# ML estimates for known or invented materials (not calculations)

When AuScSnS$_{3}$ (Cmcm) is calculated with ML-DFT-r2SCAN, the average electron effective mass is 0.5 m0.
When Ba2Cu2USe5 (C2/m) is calculated with ML-DFT-r2SCAN, the average electron effective mass is 5 m0.
We ran ML-DFT-r2SCAN on CaLu2F8 (C2/m) and found that its average electron effective mass is 0.6 m0.
We ran ML-r2SCAN+rVV10 on C$_{8}$H$_{24}$PGaSi$_{2}$ (P$\bar{1}$) and found that its average electron effective mass is 0.7 m0.
We ran ML-r2SCAN+rVV10 on C12H16Cl2N2Tl2O7S2 (C2) and found that its average electron effective mass is 5 m0.
When K$_{2}$LaScSe$_{4}$ (P2/m) is calculated with ML-r2SCAN+rVV10, the average electron effective mass is 0.8 m0.
We ran ML-r2SCAN+U on AgNdFeWO6 (P21) and found that its average electron effective mass is 5 m0.
When Mg7Cd15Al2Te24 (P1) (carriers: both) is calculated with ML-HSE06 without spin-orbit coupling, over all directions, the average electron effective mass is 0.19 m0.